Compound & Space group & Case & Functional & Remark & Result \\
\hline
tungsten disilicide (110)/monolayer tin diselenide & - & - & ML-r²SCAN+rVV10 & - & unrelaxed separation energy per unit area 2.58 J/m2 \\
amorphous Si79Co16La5 oxynitride with 35% N & - & - & ML-r2SCAN meta-GGA & a learned potential made the glass & estimated electronic gap counting tail states 2.54 eV \\
film of trigonal silicon nitride (10-10) on barium fluoride (110), lattice match 2 & - & - & ML-r²SCAN+rVV10 with HSE06 band edges & - & valence-band edge of the film above that of the substrate 3.65 eV \\
Li2Tl2SnSe4 & Fmm2 & (111) surface & ML-r²SCAN+rVV10 & - & ionisation energy 5.00 eV \\